# Machine-learning estimates for real and hypothetical materials

crystal & space group & system & functional & work function [eV] \\
\hline
orthorhombic erbium aluminum boride (ErAlB4) & Pbam, orthorhombic & (120) surface & ML-r2SCAN meta-GGA & 3.99 \\
hexagonal nickel zinc germanide (Ni5ZnGe3) & P63/mcm, hexagonal & (10-11) surface & ML-DFT-LDA & 4.89 \\